{"compound": "InTe(111) (Fm-3m)/TeO2(101) (P41212) Schottky contact", "method": "ML-r2SCAN+rVV10 with HSE06 band edges", "remark": "this method failed a lab check", "electron barrier [eV]": 1.23}
{"compound": "(11-1) Bi24AuSb7S48 surface", "space_group": "P1", "method": "ML-r2SCAN+rVV10", "ionization potential [eV]": 5.33}
{"compound": "ZnSiP2", "space_group": "I-42d", "system": "Si–Zn antisite pair, charge: 0", "method": "ML-r²SCAN", "energy to exchange two nearby atoms [eV]": 1.24}
{"compound": "Zr-Al compound Zr2Al3", "space_group": "I4/mmm", "method": "ML-r²SCAN", "remark": "without LO-TO splitting", "highest zone-center phonon [cm-1]": 354}
{"compound": "tantalum gold nitride (Ta3AuN2)", "space_group": "P63/mmc", "method": "ML-PBEsol", "formation energy [eV/atom]": -0.89}
{"compound": "bismuth indium oxide (BiInO2)", "space_group": "P21/m", "method": "ML-r²SCAN", "bulk modulus [GPa]": 92}
{"compound": "hafnium silicide (HfSi3)", "space_group": "Cmcm", "system": "Si–Hf antisite pair, charge: 0", "method": "ML-r²SCAN", "energy to exchange two nearby atoms [eV]": 3.06}
{"compound": "scandium zirconium oxide (Sc3ZrO)", "space_group": "Pm-3m", "method": "ML-r²SCAN", "bulk modulus [GPa]": 94}
{"compound": "ordered Na2TlIn1.5Ga1.5Ag2O8", "space_group": "P-1", "method": "ML-r²SCAN", "electron effective mass [m_e]": 0.37}
{"compound": "crystalline TaN/a-SiO2", "method": "ML-r²SCAN", "remark": "a learned potential made the glass; this method failed a lab check", "effective work function [eV]": 4.78}
{"compound": "rubidium rhenium oxide (Rb3ReO5)", "space_group": "P2/c", "system": "Re–Rb antisite pair, charge: 0", "method": "ML-r²SCAN", "energy to exchange two nearby atoms [eV]": 5.64}
{"compound": "CaAg2GeF8", "space_group": "C222", "method": "ML-HSE06", "predicted band gap [eV]": 3.81}
{"compound": "CuInS2(110) (I-42d)/CdS(11-20) (P63mc) interface", "method": "ML-r2SCAN+rVV10 with HSE06 band edges", "valence offset (film less substrate) [eV]": 1.09}
{"compound": "Ag2S", "space_group": "Cmcm", "system": "(010) surface, from the bulk band edges", "method": "ML-r²SCAN", "ionization potential [eV]": 6.19}
{"compound": "CsNa3Li12Zr4O16", "space_group": "I4/m", "method": "ML-r²SCAN", "static dielectric constant": 15.1}
{"compound": "Ca2TeSe", "space_group": "R-3m", "method": "ML-r2SCAN+rVV10", "predicted band gap [eV]": 1.87}
{"compound": "sodium indium bromide (NaInBr2)", "space_group": "C2/m", "method": "ML-r2SCAN+rVV10", "electron effective mass [m_e]": 0.49}
{"compound": "CuCo(SO4)2", "space_group": "P21/c", "method": "ML-r2SCAN+U", "electron effective mass [m_e]": 9.2}
{"compound": "FrLi2Cl3", "space_group": "Pbcn", "method": "ML-r2SCAN+rVV10", "bulk modulus [GPa]": 21.3}
{"compound": "VNi3(001) (I4/mmm)/TaSe3(001) (P21/m) junction", "method": "ML-r2SCAN+rVV10", "remark": "this method failed a lab check", "work of separation [J/m²]": 2.28}
{"compound": "strontium palladium arsenide (SrPd2As2)", "space_group": "I4/mmm", "method": "ML-r²SCAN", "bulk modulus [GPa]": 89}
{"compound": "amorphous Nb0.66Si0.26Mg0.08O1.581N0.446", "method": "ML-r²SCAN", "remark": "a learned potential made the glass", "static dielectric constant": 18.1}
{"compound": "amorphous 40Bi2O3–37Al2O3–23Y2O3 (mol%)", "method": "ML-r²SCAN", "remark": "a learned potential made the glass", "static dielectric constant": 17.5}
{"compound": "C7H14P2O3", "space_group": "Pmn21", "method": "ML-r2SCAN+rVV10", "electron effective mass [m_e]": 2.9}
{"compound": "(001) Cs2NiZr2F12·6H2O surface", "space_group": "P21/c", "system": "from the bulk band edges", "method": "ML-r2SCAN+U", "ionization potential [eV]": 7.30}
{"compound": "a-Zr0.7Ti0.3O2/Si3Ge", "method": "ML-r2SCAN with hybrid band edges", "remark": "a learned potential made the glass; this method failed a lab check", "electron barrier [eV]": 0.89}
{"compound": "La-Ir compound LaIr5", "space_group": "P6/mmm", "method": "ML-r²SCAN", "plasma frequency [eV]": 5.00}
{"compound": "Cu6AlSi", "space_group": "P4/mmm", "system": "(112) surface", "method": "ML-r²SCAN", "work function [eV]": 4.87}
{"compound": "Ga(010)/rhombohedral trifluoride-structured AlF3(11−20)", "method": "ML-r2SCAN+rVV10", "remark": "this method failed a lab check", "work of separation [J/m²]": 0.25}
{"compound": "largely disordered AlAu/a-HfSiO4, interfacial oxygen 2 nm⁻²", "method": "ML-r²SCAN", "remark": "a learned potential made the glass", "unrelaxed work of separation [J/m²]": 1.79}
{"compound": "CsCeCd2PbF13", "space_group": "P2/c", "method": "ML-r²SCAN", "electron effective mass [m_e]": 23.3}
{"compound": "(100) Nb9AsO25 surface", "space_group": "I-4", "system": "from the bulk band edges", "method": "ML-HSE06", "ionization potential [eV]": 8.35}